Estimates, from a fitted model

For each compound: ML-estimated Debye temperature [kelvin]; ML-estimated formation energy [eV/atom]
Ce3(Ta3Ru4)2: 232 -0.45
ZrNiBi: 258 -0.48
TaNi: 287 -0.26
LiCaSb: 303 -1.03
CoAs0.97P0.03: 403 -0.31
La4MgCr: 171 -0.06
BaCo2Bi2: 171 -0.27
AgGa0.41In0.59Te2: 167 -0.30
Tl1.47Sn0.53: 90.6 -0.01
Pt2As: 198 -0.27
CrSeCl: 251 -1.04
Sc2Pb: 262 -0.59
CeVP3: 381 -1.05
Zr0.46Ta0.54: 169 -0.03
Rh5SiB2: 375 -0.54
AlTe: 199 -0.52
Ni3GeS2: 343 -0.45
GdOs3Si2: 336 -0.54
ScTlCu4 (F-43m): 305 -0.22
Pt3W: 298 -0.24
LuNb3Ge2: 342 -0.57
TaSe1.63S0.37 (P6_3/mmc): 200 -0.97
CoSiGe: 452 -0.24
CePt2: 223 -1.05